Estimates from a network trained on simulations for known or invented materials (not calculations).

TlSmS2 (R-3m) by ML-HSE06 hybrid DFT (remark: 4f levels left out) → estimated band gap 2.14 eV
Si(10-13) surface (P6_3/mmc) by ML-r2SCAN meta-GGA → surface energy 1.60 J/m²
LuSn3(221) surface (Pm-3m) by ML-r2SCAN meta-GGA → surface energy 0.46 J/m²
MnPtZn (Imm2) by ML-r2SCAN meta-GGA → shear modulus 57 GPa
Pnma SrGd2O4(001)/Fm-3m BaTe(100) by ML-r²SCAN+rVV10 (remark: this method failed a lab check) → work of separation 0.66 J/m²
SrKSeF (Pca2_1) by an ML model of an optimally tuned hybrid with spin-orbit coupling → estimated band gap 4.69 eV
MgPt2Al4 (R-3m) by ML-r2SCAN meta-GGA → resistivity at 300 K 9.3 μΩ cm
Pt5Ir (Cmmm) by ML-DFT (PBEsol) → formation energy 0.04 eV per atom
Ca2CuTe4Ge3 (P-4m2) by ML-r2SCAN meta-GGA → shear modulus 14.7 GPa
I-42m Cu2ZnSiTe4(110)/Pm-3m Ca3PN(110) stack by ML-r²SCAN+rVV10 with HSE06 band edges → valence offset (film less substrate) -0.45 eV
In2AsP(001)–Sc3CoC4 interface by ML-r2SCAN meta-GGA → interface energy -0.40 J/m²
Ge10H8FO (C2/m) by ML-r²SCAN+rVV10 → mean electron effective mass 0.51 electron masses